Estimates, from a fitted model

Columns: ML-estimated enthalpy of formation from the elements [eV/atom]; ML-estimated Debye temperature [K]; ML-estimated Young's modulus [GPa]; ML-estimated bulk modulus K [GPa]
HoAs$_{13}$ is -0.20 271 75 49.4
Pnma EuPrO$_{3}$ is -3.58 371 160 133
AuF is -0.55 109 18 28.6
K$_{3}$InN$_{2}$ is -0.10 261 45 36.2
ZnFeI$_{5}$ is -0.50 125 20 14.0
RuBr4 is -0.39 128 18 11.8
La$_{2}$SeF$_{4}$ is -3.96 320 110 83
NaNb$_{6}$Cu$_{3}$HO$_{19}$ is -2.36 475 170 143
HfAl0.8Zn2.2 is -0.39 348 170 107
I4/mmm K(CuTe)$_{2}$ is -0.49 176 32 33.8
Gd$_{4}$As$_{3}$ is -1.45 238 100 75
NdAsS$_{4}$ is -1.06 255 48 42.0
Fm-3m SiOs2 is -0.16 360 340 315
MgH4SO6 is -1.66 484 58 39.7
ZnGe is 0.01 308 90 66
Sb$_{9}$I$_{4}$NO$_{13}$ is -1.17 190 39 30.2
MgH$_{4}$Ag$_{3}$N$_{2}$F$_{3}$ is -1.00 256 47 45.3
CdGa$_{2}$Cu is -0.07 263 80 77
DyMgPd$_{4}$ is -0.76 276 140 129
Cu$_{4}$Pd$_{5}$ is -0.11 302 140 168
Zn$_{3}$Eu$_{2}$(SiO$_{4}$)$_{3}$ is -2.90 426 120 117
Sr$_{2}$LaTaO$_{6}$ is -3.43 383 160 130
Dy5Sb3 is -1.11 224 100 69
Ag$_{3}$SbS$_{4}$ is -0.17 180 32 41.0